Please note that all values here are machine-learned estimates of the indicated method's results, not actual calculations or measurements. Some random noise has been added.

The neutral-pair binding energy (positive when the pair is more stable than its separate neutral parts) for the C_N substitutional defect and substitutional Te on the N site in adjacent positions in the GaN lattice, according to ML-estimated HSE06, is 3.2 eV.
If ML-estimated HSE06 is used for one Ru atom in place of a host Si atom with N at an interstitial site as its nearest neighbour in zircon, ZrSiO4 (remark: all defects neutral), the resulting defect-defect binding energy is 2.6 eV.
The value we adopt for the ML-estimated HSE06 pair binding strength (energy by which the neutral pair lies below its separate neutral constituents) of a complex of an extra W atom between lattice sites and the O vacancy at nearest-neighbour separation in HfSiO4 (I41/amd) is 3.90 eV.
The entry for ZrO2 with an interstitial vanadium atom sitting right next to an extra Co atom between lattice sites records the ML-estimated HSE06 neutral-pair binding energy as 0.1 eV.
The ML-estimated HSE06 functional places the binding energy (energy released when two neutral defects form a neutral pair) for a complex of the Sb_Se substitutional defect and the Mn-on-W substitution at nearest-neighbour separation in monolayer WSe2 at 0.78 eV.
Using ML-estimated HSE06, we find that the pair binding energy for the first-neighbour pair formed by a vacancy left by a missing Al atom and the Ti-on-Al substitution in rhombohedral LaAlO3 (remark: all defects neutral) is 4.0 eV.
For the complex binding energy (sum of the two neutral formation energies minus that of the neutral pair) for the nearest-neighbour pair of an extra Mo atom between lattice sites and P occupying one O site in fluorite CeO2, the ML-estimated HSE06 value is 1.9 eV.
When interstitial Zn and substitutional As on the Se site on neighbouring sites in bulk 2H-WSe2 is treated with ML-estimated HSE06, the neutral binding energy (referenced to the two isolated neutral defects, positive if pairing is favoured) is 1.9 eV.
The ML-estimated HSE06 result for the association energy (energy released on pairing, with all species neutral) of β-Ga2O3 with a single Co interstitial sitting right next to one Al atom in an interstitial position is -0.1 eV.
Applied to the Nb_i defect captured by the O monovacancy in Y2O3, ML-estimated HSE06 gives the pair stabilization energy (energy saved by combining two neutral defects into a neutral complex) as 1.60 eV.
The defect-pair binding energy (all species neutral, positive for attraction) for a vacancy on the Zr sublattice immediately neighbouring the B_Zr substitutional defect in ZrO2 (P21/c), according to ML-estimated HSE06, is 0.11 eV.
Entry for one H atom in place of a host Sb atom directly beside an extra Mo atom between lattice sites in GaSb (F-43m): ML-estimated HSE06 defect binding energy (pair and separate parts all uncharged, positive means bound) = about 2.25 eV.
